Estimates for ideal, clean interfaces

With ML-predicted r2SCAN+rVV10, we obtain for Fm-3m ThGe(100) on I4/mmm In(001) an interface separation energy of 1.3 J/m^2.
With ML-predicted r2SCAN+rVV10, we obtain for P63/m Sr3GaN3(0001) on Fm-3m CeO2(111) an interface separation energy of 1.1 J/m^2.
With ML-predicted r2SCAN+rVV10, we obtain for fcc Cu(100) deposited on tetragonal SrS₂(100) (remark: this method failed a lab check: work of separation) an interface separation energy of 1.5 J/m^2.
Calculations on cubic YPt₃(110) deposited on tetragonal TaAs(103) with ML-predicted r2SCAN+rVV10 yield an interface separation energy of 3.2 J/m^2.
Calculations on P-4m2 AlInAs2(100) [zincblende (110)] on Fd-3m MgRh2O4(110) with ML-predicted r2SCAN+rVV10 yield an interface separation energy of 2.9 J/m^2.
With ML-predicted r2SCAN+rVV10, we obtain for cubic ZrC(100) deposited on β-KBiS₂(11-20) (remark: this method failed a lab check: work of separation) an interface separation energy of 0.6 J/m^2.
Calculations on Pnnm Pd2B(101) on R-3 ZnTiO3(0001) with ML-predicted r2SCAN+rVV10 (remark: this method failed a lab check: work of separation) yield an interface separation energy of 1 J/m^2.
Calculations on tetragonal Ti₃Ge(101) deposited on cubic BaNbO₃(111) with ML-predicted r2SCAN+rVV10 yield an interface separation energy of 2.7 J/m^2.